ML estimates for materials that may not exist (not simulated directly).

crystal, symmetry, functional, bulk modulus [GPa]
Zn₁₆Ti₇SnO₃₂ (zinc titanium tin oxide), C2/m, ML-r2SCAN, 158